formula	symmetry	theory	transverse sound speed [km/s]
Zn2Y2Ti	P4/mbm, No. 127	ML-DFT-r2SCAN	2.54
RuAuZr	Imma, No. 74	ML-DFT-r2SCAN	2.27